A fitted model's guesses (not first-principles results):

AlNaSiO4 (space group #173)
functional: ML-HSE06 with spin-orbit coupling where it matters, over all directions
average electron effective mass: 0.49 m0

Ag6Ca13RaTe17 (space group #12)
functional: ML-r²SCAN+rVV10
average electron effective mass: 0.45 m0

YSb3S6 (space group #31)
functional: ML-DFT-HSE06
average electron effective mass: 0.52 m0

Nb2Ag3Cs3S8 (space group #20)
functional: ML-r²SCAN+rVV10
average electron effective mass: 2.55 m0

LiIn17GaRuO30 (space group P-1)
functional: ML-DFT-r2SCAN
average electron effective mass: 7.8 m0

Zn5In2S8 (space group P2)
functional: ML-DFT-r2SCAN
average electron effective mass: 0.223 m0

RbKTiO3 (space group P21/m)
functional: ML-DFT-r2SCAN
average electron effective mass: 2.9 m0

ZrPH10CNO4 (space group #4)
functional: ML-r²SCAN+rVV10
average electron effective mass: 7.9 m0

In3TlK2F12 (space group #166)
functional: ML-DFT-r2SCAN
average electron effective mass: 1.10 m0

CrTlCs2F6 (space group #225)
functional: ML-r²SCAN+U
average electron effective mass: 5.5 m0

ThMo6Se3S5 (space group R3)
functional: ML-r²SCAN+rVV10
average electron effective mass: 1.91 m0

TiN2O6 (space group #43)
functional: ML-DFT-r2SCAN
average electron effective mass: 5.1 m0

CrNaF5 (space group #71)
functional: ML-r²SCAN+U
average electron effective mass: 10.3 m0

Mg3Y2N4 (space group #148)
functional: ML-DFT-r2SCAN
average electron effective mass: 0.54 m0

Sr3BaSb2O (space group #13)
functional: ML-r²SCAN+rVV10
average electron effective mass: 0.32 m0

TiGaRbO4 (space group #6)
functional: ML-r²SCAN+U
average electron effective mass: 4.0 m0

KZn6As7O24 (space group #11)
functional: ML-DFT-r2SCAN
average electron effective mass: 0.40 m0

Mg6Se5S (space group #12)
functional: ML-DFT-r2SCAN
average electron effective mass: 0.32 m0

Rb3NaS2 (space group P63mc)
functional: ML-r²SCAN+rVV10
average electron effective mass: 0.34 m0

Al18Mn3KO38 (space group #2)
functional: ML-r²SCAN+U
average electron effective mass: 13.4 m0

CaK7B21H26 (space group #4)
functional: ML-DFT-r2SCAN
average electron effective mass: 0.90 m0

PuLiNiS3 (space group #162)
functional: ML-r²SCAN+rVV10
average electron effective mass: 7.5 m0

FeSb2S6 (space group #46)
functional: ML-r²SCAN+U
average electron effective mass: 1.26 m0

CdCs2K2Cl6 (space group #12)
functional: ML-r²SCAN+rVV10
average electron effective mass: 0.56 m0

ReAcRb2N4 (space group #164)
functional: ML-DFT-r2SCAN
average electron effective mass: 0.94 m0

Fr2H2Se (space group #15)
functional: ML-r²SCAN+rVV10
average electron effective mass: 0.46 m0

ordered BeSe0.25S0.75 (space group #31)
functional: ML-r²SCAN+rVV10
average electron effective mass: 0.45 m0

Zn4O2NF (space group #63)
functional: ML-DFT-r2SCAN
average electron effective mass: 0.249 m0

Sr3CaTi3GeTe4O24 (space group P312)
functional: ML-DFT-r2SCAN
average electron effective mass: 1.15 m0

ordered Na1.5Rb0.5KP (space group #156)
functional: ML-r²SCAN+rVV10
average electron effective mass: 0.187 m0

beta-strontium uranate
functional: ML-DFT-r2SCAN
average electron effective mass: 19.3 m0

NbCrGaO6 (space group #102)
functional: ML-r²SCAN+U
average electron effective mass: 5.4 m0